Estimates from a network trained on simulations for real and hypothetical materials (not first-principles results)

Calculations on the Ca_Sr + Sr_Ca antisite pair in SrCaCr2O8 [I-4m2] (charge: 0) with ML-r²SCAN yield an energy cost of swapping two nearby atoms of 0.23 eV.

With ML-HSE06, we obtain for Cr6Ge2Se3Sb [C2/m] a predicted band gap of 0.00 eV.

With ML-r²SCAN+rVV10, we obtain for CsK10NaF12 [Cc] a ΔE_f of -2.94 eV atom⁻¹.

Calculations on LiNb2O5 [P-1] with ML-r²SCAN yield a predicted band gap of 0.34 eV.

Calculations on NbC on Si(110), with segregated Mo with ML-r²SCAN yield an interfacial energy γ of 0.67 J m⁻².

With ML-r²SCAN+rVV10, we obtain for C16H16ClN3O4 [P-1] a hole effective mass of 10.8 m_0.

With ML-r²SCAN+rVV10, we obtain for the PtSi(011)–Ag(111) interface (remark: this method failed a lab check) an ideal work of separation of 2.13 J m⁻².

Calculations on Ag3AsO4 [C2/c] with ML-r²SCAN yield a high-frequency dielectric constant of 4.98.

Calculations on Ba2CuGa3Al4 [P-4m2] with ML-r²SCAN yield a ħω_p of 3.73 eV.

With ML-r²SCAN, we obtain for Ac4LaAs3O12 [P-1] (T = 300 K) a lattice thermal conductivity without isotope scattering of 1.51 W/m·K.

With ML-HSE06, we obtain for GeRu2O6 [Pbcn] a predicted band gap of 1.53 eV.

With ML-r²SCAN, we obtain for the (10-14) surface of Tl2Ba(CO3)2 [R-3m] an ionization energy of 5.29 eV.

Calculations on PuMoO5 [Pcca] with ML-HSE06 yield a high-frequency dielectric constant of 4.30.

Calculations on the dilute limit of Mg doping in Ir [Fm-3m] with ML-r²SCAN yield an enthalpy of solution from the pure element of -0.77 eV.

With ML-r²SCAN, we obtain for the (10-14) Ba3Pt7B2 surface [R-3m] a vacuum work function of 2.72 eV.

Calculations on amorphous Zr84B16 oxynitride with 49% N with ML-r²SCAN+rVV10 (remark: a learned potential made the glass) yield an E-modulus of 143 GPa.